Source of all values: a machine-learned model estimating the named method's output, not calculations or measurements. Some random noise has been added.

Next is a layer of Ru(0001) on a substrate of Ti-ended PbTiO3(100) (tetragonal perovskite structure) with H at 3.1 atoms per nm² sandwiched between them (remark: this method failed a lab check: a work of adhesion's change between two substrates), where surrogate r2SCAN+rVV10 puts the work of separation (relaxed, with the impurity staying on whichever surface gives the lower energy) at 1.77 J/m2.
The interfacial segregation energy (energy at the preferred interface site, taking the semiconductor interior as zero) for La on Si(001) with Zn on the Si sublattice at the interface (remark: an idealized interface), according to surrogate r2SCAN, is -2.29 eV.
With exchange and correlation described by surrogate r2SCAN+rVV10, the relaxed separation energy per unit area for C40-type TaSi2(11-21) covered first with N at an areal density of 9.6 nm^-2 and then with Al(001) (remark: this method has passed no lab check, and failed one on pairs that react) is about 1.61 J/m2.
In the case of an interstitial Na atom at the plane of contact between Nb3Sn and Si(001) (remark: an idealized interface), the segregation energy (minimum dopant energy over interface sites minus its energy within the semiconductor) from surrogate r2SCAN is -2.0 eV.
In the case of CaGe on Ge(001) with the C_i defect at the interface (remark: an idealized interface), the interfacial dopant segregation energy from surrogate r2SCAN is -2.1 eV.
When the Ag_i defect located at the Si(001)/ScZn boundary (remark: an idealized interface) is treated with surrogate r2SCAN, the minimum segregation energy (interface minus semiconductor interior, at the most favourable site) is -2.5 eV.
The short answer is that the surrogate r2SCAN relaxed interfacial work of separation for Al3Sc(111) on rhombohedral trifluoride-type AlF3(01-12) with 2/3 ML of C trapped beneath the film (remark: not checked against measurements) is 0.95 J/m2.
We report the surrogate r2SCAN+rVV10 relaxed work of adhesion for an interface holding 7.6e14 atoms/cm² of H between Ni(111) and fluorite-type BaF2(111) (remark: this method failed a lab check: a work of adhesion's change between two substrates) as 0.5 J/m².
